Values estimated by a neural network (not first-principles results):

| Compound | Space group | Theory | Conduction-band spin splitting Δ_c [meV] |
|---|---|---|---|
| C10H10CoN4O4 | P2_1/c, No. 14 | ML-r2SCAN+SOC | 0.0 |